Neural-network predictions (not simulated directly).

ML-RPBE run on tetragonal BaLu2FeS5 (barium lutetium iron sulfide) (space group #140), (112) surface plane finished: DFT-RPBE adsorption energy E_ads of H = -0.17 eV
an ML model of the study of adsorption in HSE06 (starting from r2SCAN's structures) run on triclinic C3H4N4 (space group #2), (110) surface plane finished: HSE06 adsorption energy of H = 0.53 eV
an ML model of the study of adsorption in HSE06+D4 (starting from r2SCAN's structures) run on tetragonal Ba-Ag-Al compound BaAg8Al4 (space group #139), (100) surface plane finished: HSE06-D4 adsorption energy of NH3 = -0.92 eV
ML-RPBE run on trigonal Cu2MoO3 (copper molybdenum oxide) (space group #164), (0001) surface plane finished: DFT-RPBE adsorption energy E_ads of O = 1.39 eV
an ML model of the study of adsorption in HSE06+D4 (starting from r2SCAN's structures) run on rhombohedral Ca3Co2O6 (calcium cobalt oxide) (space group #167), (11-20) surface plane finished: H* adsorption energy ΔE_ads (hybrid DFT, HSE06+D4) = -1.77 eV
ML-RPBE run on orthorhombic ScCuO3 (scandium copper oxide) (space group #62), (001) surface plane finished: ΔE_OH* (RPBE) = 1.15 eV
ML-RPBE run on triclinic HfSc9Al3Ge3N4 (space group #2), (02-3) surface plane finished: DFT-RPBE adsorption energy E_ads of N = -1.77 eV
an ML model of the study of adsorption in HSE06+D4 (starting from r2SCAN's structures) run on tetragonal Zr-V-Al compound ZrV2Al5 (space group #139), (112) surface plane finished: HSE06-D4 adsorption energy of CO = -2.44 eV
an ML model of the study of adsorption in HSE06+D4 (starting from r2SCAN+rVV10's structures) run on CdSiP2 (space group I41), (101) surface finished: S* adsorption energy ΔE_ads (hybrid DFT, HSE06+D4) = -0.65 eV
ML-RPBE run on Mn5Sn (space group Cmmm), (010) surface finished: DFT-RPBE adsorption energy E_ads of O = -1.38 eV
an ML model of the study of adsorption in HSE06 (starting from r2SCAN's structures) run on Ni5Al4Si (space group P4/mmm), (110) surface finished: HSE06 adsorption energy of NH3 = -0.81 eV
an ML model of the study of adsorption in HSE06+D4 (starting from r2SCAN's structures) run on ScGaAl (space group P-6m2), (11-22) surface finished: HSE06-D4 adsorption energy of CO = -1.58 eV
an ML model of the study of adsorption in HSE06+D4 (starting from r2SCAN's structures) run on CaYCuSe3 (space group Cmcm), (130) surface finished: S* adsorption energy ΔE_ads (hybrid DFT, HSE06+D4) = 0.21 eV
ML-RPBE run on hexagonal Dy-Pt-Al compound DyPtAl (space group #189), (11-21) surface plane finished: ΔE_CH3* (RPBE) = 0.45 eV
an ML model of the study of adsorption in HSE06+D4 (starting from r2SCAN's structures) run on monoclinic Pr6Zr2TiO15 (praseodymium zirconium titanium oxide) (space group #5), (210) surface plane finished: HSE06-D4 adsorption energy of CO = -0.71 eV
ML-RPBE run on tetragonal Sc5CSe4 (space group #87), (210) surface plane finished: DFT-RPBE adsorption energy E_ads of S = -1.86 eV
ML-RPBE run on CsAg3Sn2Cl12 (space group P4/mmm), (112) surface finished: ΔE_OH* (RPBE) = 1.28 eV
ML-r2SCAN meta-GGA run on Nb9Si4N14 (space group C2), (101) surface finished: energy of hydrogen adsorption with the regularized-restored SCAN (r²SCAN) functional = -0.98 eV
ML-r2SCAN meta-GGA run on Nb2O5 (space group Fm-3m), (210) surface finished: adsorption energy of H2O calculated with the r²SCAN functional = -1.01 eV
ML-r2SCAN meta-GGA run on tetragonal Co-Al compound Co8Al (space group #139), (301) surface plane finished: energy of fluorine adsorption with the regularized-restored SCAN (r²SCAN) functional = -0.88 eV
ML-RPBE run on CaAu2Ir3 (space group C2/m), (11-3) surface finished: DFT-RPBE adsorption energy E_ads of Cl = -1.28 eV
an ML model of the study of adsorption in HSE06 (starting from r2SCAN+rVV10's structures) run on orthorhombic Gd-Co-In compound Gd2Co2In (space group #65), (100) surface plane finished: HSE06 adsorption energy of CO = -2.11 eV
ML-r2SCAN meta-GGA run on tetragonal Sc-Ni-Pd compound Sc3Ni2Pd (space group #123), (102) surface plane finished: energy of hydrogen adsorption with the regularized-restored SCAN (r²SCAN) functional = -0.86 eV
ML-RPBE run on monoclinic LaWBO6 (space group #4), (001) surface plane finished: DFT-RPBE adsorption energy E_ads of O = 3.29 eV
ML-RPBE run on tetragonal Rh2InP2 (rhodium indium phosphide) (space group #139), (001) surface plane finished: DFT-RPBE adsorption energy E_ads of C = 3.78 eV
an ML model of the study of adsorption in HSE06+D4 (starting from r2SCAN+rVV10's structures) run on monoclinic La3Au7Ge4 (lanthanum gold germanide) (space group #12), (20-1) surface plane finished: O* adsorption energy ΔE_ads (hybrid DFT, HSE06+D4) = -0.86 eV
ML-RPBE run on tetragonal Y10S19 (yttrium sulfide) (space group #86), (001) surface plane finished: DFT-RPBE adsorption energy E_ads of H = 0.49 eV
ML-r2SCAN meta-GGA run on MoNi (space group Pmma), (001) surface finished: adsorption energy of COOH calculated with the r²SCAN functional = -1.67 eV
ML-RPBE run on tetragonal SrRh2Si2 (strontium rhodium silicide) (space group #139), (101) surface plane finished: DFT-RPBE adsorption energy E_ads of H = -0.36 eV
an ML model of the study of adsorption in HSE06+D4 (starting from r2SCAN+rVV10's structures) run on tetragonal Bi2MgSe4 (bismuth magnesium selenide) (space group #91), (001) surface plane finished: HSE06-D4 adsorption energy of CO = -0.36 eV
an ML model of the study of adsorption in HSE06 (starting from r2SCAN's structures) run on WRh2Zn (space group P4/mmm), (001) surface finished: HSE06 adsorption energy of CO = -1.61 eV
ML-RPBE run on orthorhombic Y2Ti3Si4 (yttrium titanium silicide) (space group #62), (011) surface plane finished: ΔE_NH* (RPBE) = -1.52 eV